TiAl2TlInO7 (P2_1/c, no. 14), for T = 300 K | ML-r2SCAN | lattice thermal diffusivity: 0.7 mm²/s
MnTa3S6 (Cmc2_1, no. 36) | ML-r²SCAN+rVV10 | average sound velocity: 2.9 km/s
YRhSi (P213) | ML-r2SCAN | mean atomic volume: 20 Å^3/atom
Zn5Ga10Si6 (Cm, no. 8) | ML-r2SCAN | 44 component of the elastic stiffness tensor in Voigt notation: 38 GPa